Estimates, from a fitted model

compound | ML-estimated bandgap [eV]
SSb: 1.29
Ba2As1.35Bi0.65Se5: 1.23
OSe2Sr3: 3.58
La2MoS6: 1.57
Al5Cd4CsTe12: 2.24
Sb2.88Al0.12IO4: 2.57
CsZr1.05W0.95O6: 3.61
Ca2NbN3: 2.52
Rb2KIBr4.8Cl1.2: 2.20
GaKTe2: 1.65
Ti0.5Ta1.5N3.03O0.12: 1.35
CdKSb: 0.33
K0.04Rb0.96Br: 6.97
Ca0.8Sn0.4S0.6Te0.2: 1.24
Ga0.17In0.83N: 1.23
Ba2As0.81Bi1.19Se5: 1.09
CrF2.82As0.18 (space group R-3c): 2.87
Pr0.95Sm0.05LuSe3: 1.52
La3Ti5Co15O37: 1.19
In0.83Ga0.17As0.56Sb0.44: 0.27
CN2Na2: 4.49
B2Te4Zn: 1.88
Ga0.6Al0.4As: 1.94
Ir11O30Sr5: 0.30